compound, symmetry, case, method, remark, result
SrBa2Te3O12, C222, -, ML-DFT-HSE06, -, electronic permittivity 3.16
AgCoZr2, P4/mmm, -, ML-DFT-r2SCAN, -, energy of formation -0.13 eV per atom
Zr9Se2, Pbam, "Se and Zr on each other's sites, charge: 0", ML-DFT-r2SCAN, -, energy to exchange two nearby atoms 1.97 eV
Be14U9Na3Si4O46, P1, -, ML-DFT-r2SCAN, -, mean electron mass 19.3 electron masses
NbS2/1L-ZrS2 contact, -, -, ML-r2SCAN+rVV10 with HSE06 band edges, this method failed a lab check, electron barrier 1.13 eV
As2O5, P21/m, -, ML-r2SCAN and r2SCAN+rVV10, -, static permittivity 9.8
ScTbO3, Ibca, F(O) center, ML-DFT-HSE06, further charges may be stable; 4f levels left out, transition level above valence band (+1/0) 4.85 eV
hexagonal Co(0001)/cubic BaO(100) interface, -, -, ML-r2SCAN+rVV10, this method failed a lab check, work of separation 0.95 J/m²
Ga3Tl2Li4Na2RbO9, P-1, -, ML-r2SCANh, without LO-TO splitting, top optical phonon 738 cm⁻¹
ZnAlBO4, P63/mmc, "(11-28) surface, from the bulk band edges", ML-DFT-HSE06, -, ionization potential 8.21 eV
Be3MgS4, R3m, Mg(S) center, ML-DD-RSH-CAM, further charges may be stable, transition level above valence band (0/-1) 4.05 eV
MnTeSe, P3m1, (11-20) surface, an ML model of the study of adsorption in HSE06+D4 (starting from r2SCAN's structures), -, adsorption energy of NH3 by HSE06+D4 -0.84 eV
trirutile MgSb2O6(100) on a SiC(100) [F-43m] substrate, -, -, ML-r2SCAN+rVV10 with HSE06 band edges, -, valence offset (film less substrate) -2.05 eV
MgB2Te4, P-42m, -, ML-r2SCAN and r2SCAN+rVV10, -, electronic permittivity 7.90
ordered K8Si0.5Sn0.5Sb4, I-42m, -, ML-r2SCAN+rVV10, -, mean electron mass 0.60 electron masses
melt-quenched amorphous SiO2-Sc2O3 (molar ratio 93.6:6.4), -, -, an ML model of a learned potential, -, density 2.29 g/cm³